Estimated by a model fitted to DFT

P-3m1 PdTe2(0001) on Fm-3m PbS(100); ML-predicted r2SCAN+rVV10 (remark: this method failed a lab check: work of separation); work per unit area to separate the interface into two free surfaces: 0.44 J m-2
film of Ti$_{3}$Al (0001) on PbClF (001); ML-predicted r2SCAN+rVV10 (remark: this method failed a lab check: work of separation); work per unit area to separate the interface into two free surfaces: 1.33 J m-2
film of LaPd$_{3}$ (111) on Pt$_{3}$Te$_{4}$ (0001); ML-predicted r2SCAN+rVV10; work per unit area to separate the interface into two free surfaces: 1.55 J m-2
Im-3m Cr(100) on P213 CoSi(100); ML-predicted r2SCAN+rVV10; work per unit area to separate the interface into two free surfaces: 3.3 J m-2
film of Ni$_{2}$In$_{3}$ (0001) on orthorhombic CsPbBr$_{3}$ (010); ML-predicted r2SCAN+rVV10 (remark: this method failed a lab check: work of separation); work per unit area to separate the interface into two free surfaces: 0.59 J m-2
film of TaS$_{2}$ (0001) on Zr$_{3}$AlN (010); ML-predicted r2SCAN+rVV10; work per unit area to separate the interface into two free surfaces: 3.24 J m-2
film of YAg (100) on SrWO$_{4}$ (001); ML-predicted r2SCAN+rVV10 (remark: this method failed a lab check: work of separation); work per unit area to separate the interface into two free surfaces: 1.51 J m-2
P6222 NbGe2(10-10) on C2/m MgV2O6(001); ML-predicted r2SCAN+rVV10 (remark: this method failed a lab check: work of separation); work per unit area to separate the interface into two free surfaces: 1.36 J m-2